About these data: all values are estimated by a machine-learned model of the named method and are neither calculated nor measured. Some random noise has been added.

Estimated energy of segregation (dopant at the optimal interface site minus dopant in the semiconductor) for an interstitial Pt atom in the interfacial region of Pd/Si(111) (remark: an idealized interface) (estimated r2SCAN): -2.0 eV.
Here the minimum segregation energy (interface minus semiconductor interior, at the most favourable site) for substitutional In on the Si site located at the Si(110)/W boundary (remark: an idealized interface) is given by estimated r2SCAN as -1.57 eV.
As for an interstitial Mn atom at the buried interface of VIr (relaxed from COD 2310206)-covered Si(001) (remark: an idealized interface), the segregation energy (negative when the best interface site is more stable than a site inside the semiconductor) with estimated r2SCAN comes out at about -2.3 eV.
For Pd at an interstitial site at the junction of EuSi2 and Si(001) (remark: an idealized interface), the dopant segregation energy expected from estimated r2SCAN is about -2.64 eV.
The estimated r2SCAN data give the segregation energy (dopant energy at the best interface site minus that inside the semiconductor) for a single Be atom replacing Si at the interface between PdAs2 and Si(001) (remark: an idealized interface) as about -1.97 eV.
The dopant segregation energy for one In atom in place of a host Ge atom at the plane of contact between YC2 and Ge(111) (remark: an idealized interface), according to estimated r2SCAN, is about -1.1 eV.
Based on estimated r2SCAN, the segregation energy per atom (most stable interface position minus a position inside the semiconductor) for B at a site normally held by Ge at the junction of Pt3Sn and Ge(001) (remark: an idealized interface) is estimated at -0.3 eV.
The estimated r2SCAN prediction for the energy of segregation (dopant at the optimal interface site minus dopant in the semiconductor) of Cu at an interstitial site at the plane of contact between Lu3Si5 and Ge(111) (remark: an idealized interface) is about -1.42 eV.
For the solute segregation energy (energy with the dopant at its preferred interface site less that with it in the semiconductor) for a substitutional C atom at the interface of Nb3Ge on Si(111) (remark: an idealized interface), the estimated r2SCAN value is -0.83 eV.
Here the bulk-to-interface transfer energy (dopant energy at the best interface site minus that in the semiconductor) for the Ge_Si substitutional defect at the plane of contact between Ta3Au (relaxed from COD 1510309) and Si(110) (remark: an idealized interface) is given by estimated r2SCAN as -0.18 eV.
We report the estimated r2SCAN best-site segregation energy for the Sn_Si substitutional defect at the buried interface of PtGe2-covered Si(110) (remark: an idealized interface) as about -0.11 eV.
Entry for one P atom in place of a host Ge atom at the interface between MoSi2 and Ge(110) (remark: an idealized interface): estimated r2SCAN segregation energy (dopant energy at the best interface site minus that inside the semiconductor) = -1.3 eV.
